Surrogate-model predictions

Compound; Space group; Case; Functional; Remark; Result
HfO₂; Pca2₁; (Ag_Hf–W_Hf) defect complex; ML-estimated hybrid DFT (HSE06); shallow levels aren't counted; transition level above valence band (-6/-7) 5.65 eV
4H-SiC; -; tin-on-carbon substitution paired with a vanadium-on-silicon substitution; estimated hybrid DFT (HSE06); shallow levels aren't counted; transition level above valence band (+2/+1) 0.32 eV
rutile GeO₂; -; (C_O–Ti_Ge) defect complex; ML-estimated hybrid DFT (HSE06); shallow levels aren't counted; transition level above valence band (0/-1) 2.39 eV
alpha-Al₂O₃; R3̄c; boron-on-aluminum substitution paired with an interstitial vanadium atom; ML-estimated hybrid DFT (HSE06); shallow levels aren't counted; transition level above valence band (-2/-3) 7.84 eV
alpha-quartz SiO₂; P3₂21; (F_O–Li_Si) defect complex; ML-predicted hybrid DFT (HSE06); shallow levels aren't counted; transition level above valence band (0/-1) 2.52 eV
β-Si₃N₄; -; (C_Si–Mg_Si) defect complex; estimated hybrid DFT (HSE06); shallow levels aren't counted; transition level above valence band (-2/-4) 5.07 eV